* PdRu2Pb6O12 [P-1], neutral O vacancy, O-rich: ML-DFT-r2SCAN formation energy 2.34 eV
* GdCa3Hf4O12 [Pm], neutral O vacancy, O-rich: ML-DFT-r2SCAN formation energy 6.80 eV
* Be2GaS [Cmcm], neutral Be vacancy, Be-rich: ML-r2SCAN+rVV10 formation energy 0.11 eV
* beryllium aluminum sulfide BeAl<sub>4</sub>S<sub>7</sub> [R32, #155], neutral S vacancy defect, S-rich: ML-DFT-r2SCAN formation energy 3.08 eV
* chromium selenide Cr<sub>5</sub>Se<sub>4</sub> [C2/m, #12], neutral Se vacancy defect, Se-rich: ML-DFT-r2SCAN formation energy 3.08 eV
* zinc lead titanium oxide Zn<sub>2</sub>PbTiO<sub>6</sub> [Fm-3m, #225], neutral O vacancy defect, O-rich: ML-DFT-r2SCAN formation energy 1.52 eV
* gallium oxide Ga<sub>2</sub>O<sub>5</sub> [I4/m, #87], neutral Ga vacancy defect, Ga-rich: ML-r2SCAN+rVV10 formation energy 7.29 eV
* Zr<sub>2</sub>N<sub>2</sub>Se [P-3m1, #164], neutral Se vacancy defect, Se-rich: ML-DFT-r2SCAN formation energy 3.26 eV